Compound, Symmetry, Theory, Average phonon wavenumber [cm^-1]
Ni7InS16, "Cmm2, No. 35", ML-r²SCAN, 243